SrMnMo4O14 in C2/c was studied in ML-r2SCAN and HSE06, where its static dielectric constant ε_0 equals 8.3.
Within ML-r2SCAN meta-GGA, InRhS3 in Pnma (remark: without LO-TO splitting) is found to have a top zone-centre optical mode of 369 cm-1.